Machine-learning estimates, not calculations

| Crystal | Space group | Case | Theory | Remark | Result |
|---|---|---|---|---|---|
| alpha-Al2O3 | - | Cl_O substitution next to an iron atom occupying an aluminum site | surrogate HSE06 | shallow levels aren't counted | -2/-3 ionization level above the VBM 8.09 eV |
| HfO2 | Pca21 | Ni(i) carrying total charge +1, polar orthorhombic | surrogate r2SCAN | - | hopping barrier for long-range diffusion 1.71 eV |
| cubic InP | F-43m | Ti on the In sublattice paired with Ba occupying one In site at nearest-neighbour distance | surrogate HSE06 | - | E_B (neutral) 1.32 eV |
| beta-Ga2O3 | C2/m | V_O vacancy beside a Ta_Ga substitution | estimated HSE06 | - | binding energy (positive if they attract) (Ta_Ga(0) + v_O(0) → Ta_Ga–v_O(0)) 0.17 eV |
| diamond | - | Cu interstitial and the V_C defect side by side | ML-predicted HSE06 | shallow levels aren't counted | +1/0 level relative to the VBM 0.71 eV |
| monoclinic ZrO2 | - | La on Zr's site next to interstitial Cr | ML-HSE06 | - | binding energy of the pair in charge state +2 0.88 eV |
| silicon | - | Co in place of one Si atom next to an O atom occupying a Si site | surrogate HSE06 | shallow levels aren't counted | E_C − ε(+1/0) 0.48 eV |
| zircon, ZrSiO4 | - | Cd on Zr's site next to N on O's site | ML-predicted HSE06 | - | association energy for Cd_Zr(0) + N_O(+4) → Cd_Zr–N_O(+4) 3.12 eV |
| YOF | - | Y-site Hf with an adjacent Y vacancy [-2], rhombohedral | ML-HSE06 | - | rate-limiting migration barrier 3.3 eV |
| α-quartz SiO2 | - | Y-on-Si substitution with Mg substituting for Si as its nearest neighbour | estimated HSE06 | - | energy lowering upon pairing, Mg_Si(-2) + Y_Si(-1) → Mg_Si–Y_Si(-3) -1.79 eV |
| w-AlN | - | complex of C replacing an Al atom and Zn on the Al site | ML-predicted HSE06 | - | neutral complex dissociation energy 4.05 eV |
| bulk hexagonal BN | - | Pd in interstitial configuration in charge state +1 | ML-r2SCAN | - | migration energy 0.24 eV |